Formula  Symmetry  Method  Static dielectric constant
tetragonal Ga2TeSe2  I4_1md  ML-r2SCAN and r2SCAN+rVV10  8.9
FeH2P2O7  C2/c  ML-r2SCAN+U and HSE06  6.06
rhombohedral BiSbTe3  R3m  ML-r2SCAN and r2SCAN+rVV10  111
tetragonal SrCaZn2F8  I-4  ML-r²SCAN  11.9
Hf2CO2  P63/mmc  ML-r²SCAN  30.4
monoclinic Ba9Hf5MoS9O12  C2/m  ML-r2SCAN+U and HSE06  23.6
monoclinic barium antimonate (BaSb2O6)  C2/c  ML-r²SCAN  10.5
Na3VSiO4(BO3)  P21/m  ML-r2SCAN+U and HSE06  7.2
monoclinic Y2Zn2S5  C2/c  ML-r2SCAN and r2SCAN+rVV10  12.8
triclinic C16H20N2O8  P-1  ML-r²SCAN  4.43
rhombohedral germanium monosulfide (GeS)  R3m  ML-r2SCAN+rVV10  47.2
monoclinic C12H9BrClN3O3  Cc  ML-HSE  4.28
HgGa2Se2  R-3m  ML-r2SCAN and r2SCAN+rVV10  9.5
monoclinic NaZnHf2F11  C2/m  ML-r²SCAN  7.0
rhombohedral PrHf3F15  R3m  ML-r²SCAN  8.7
monoclinic GeSiAs2  P2/m  ML-r²SCAN  8.9